Neural-network predictions (not first-principles results).

ML-r2SCAN+rVV10 run on orthorhombic SiSe2(010)/hexagonal Si3N4(10-10) interface finished: interfacial dipole energy = -1.23 eV
ML-r2SCAN+rVV10 run on pyrite-type PdAs2(100)/chalcopyrite AgGaTe2(101) interface finished: interfacial dipole energy = 0.24 eV
ML-r2SCAN+rVV10 run on cubic ZnSe(100)/rhombohedral SrCN2(01-12) interface finished: interfacial dipole energy = 1.66 eV
ML-r2SCAN+rVV10 run on hexagonal Pt2Ge(10-10)/tetragonal SnO2(110) interface finished: interfacial dipole energy = -1.22 eV
ML-r2SCAN+rVV10 run on Pnnm CaCl2(010) on R-3c Al2O3(01-12), fit 2 finished: interfacial dipole energy = 1.21 eV
ML-r2SCAN+rVV10 run on rhombohedral perovskite LaCuO3(10-14)/orthorhombic Si2N2O(110) interface finished: interfacial dipole energy = -0.69 eV
ML-r2SCAN+rVV10 run on rhombohedral Bi2Te3(0001)/tetragonal BaO2(001) interface, coincidence cell 2 finished: interfacial dipole energy = 0.30 eV
ML-r2SCAN+rVV10 run on rhombohedral InSe(0001)/tetragonal AgTaF6(001) interface finished: interfacial dipole energy = -0.66 eV
ML-r2SCAN+rVV10 run on I-4 Ni3P(110) on C2/m BaBi2O4(100) finished: interfacial dipole energy = 2.05 eV
ML-r2SCAN+rVV10 run on polar orthorhombic ZrO2(110)/β-K2SO4-type K2SeO4(010) interface finished: interfacial dipole energy = 0.19 eV
ML-r2SCAN+rVV10 run on tetragonal Ta2Ni(211)/rhombohedral Sr3P2O8(01-12) interface finished: interfacial dipole energy = 2.16 eV
ML-r2SCAN+rVV10 run on Pnma BaCu2Se2(001) on Fm-3m LiI(100) finished: interfacial dipole energy = 0.78 eV